ML estimates for real and hypothetical materials.

We ran ML-r2SCAN on thallium copper uranium selenide (TlCuUSe<sub>3</sub>) (space group Cmcm) and found that its electron band mass is 3 m_0.